Machine-learning estimates, not calculations

crystal, symmetry, system, method, remark, result
wurtzite GaN, -, 1NN complex of F on the N sublattice with the V_N defect, ML-predicted HSE06, shallow levels aren't counted, transition level above valence band (+3/+1) 1.97 eV
α-Al2O3, R-3c, substitutional Zr on the Al sublattice beside In in place of one Al atom, estimated HSE06, shallow levels aren't counted, energy of the +1/0 transition above the valence band top 6.01 eV
HfZrO4, Pc, "complex of Be substituting for Zr and Ca at a Zr site, an ordered alloy", surrogate HSE06, shallow levels aren't counted, "0/-1 level, VBM-referenced 1.31 eV"
bulk hexagonal BN, -, complex of substitutional F on the N sublattice and P replacing a B atom, surrogate HSE06, shallow levels aren't counted, -1/-2 thermodynamic level (from VBM) 5.23 eV
polar orthorhombic HfO2, -, P on Hf's site next to Si on Hf's site, ML-HSE06, shallow levels aren't counted, thermodynamic charge transition level (-3/-5) from the valence band 5.41 eV
sinoite (Si2N2O), -, Sb_Si substitutional defect next to N at a site normally held by O, surrogate HSE06, shallow levels aren't counted, (0/-2) level measured from the valence band maximum 5.02 eV
rock-salt MgO, -, nearest-neighbor pair of O substituting for Mg and Al at a Mg site, ML-HSE06, shallow levels aren't counted, -2/-3 charge-state transition energy above the VBM 5.98 eV
4H-SiC, P63mc, C_Si-Zr_C pair, surrogate HSE06, shallow levels aren't counted, +1/0 level relative to the VBM 1.61 eV
germanium, -, "nearest-neighbor pair of a Li interstitial and an extra, interstitial Li atom", estimated HSE06, shallow levels aren't counted, location of ε(+2/0) above the valence band edge 0.63 eV
diamond cubic Si, Fd-3m, Se replacing a Si atom paired with a Li atom at an interstitial site, surrogate HSE06, shallow levels aren't counted, position of the +1/0 level above the VBM 1.09 eV
zinc-blende InP, F-43m, complex of substitutional Sn on the In site and one As atom in place of a host In atom at nearest-neighbour separation, surrogate HSE06, shallow levels aren't counted, thermodynamic +2/+1 level above the valence band 0.54 eV
α-quartz SiO2, -, 1NN complex of Ga substituting for O with substitutional Ba on the Si site, ML-predicted HSE06, shallow levels aren't counted, transition level for +2/+1 relative to the VBM 2.15 eV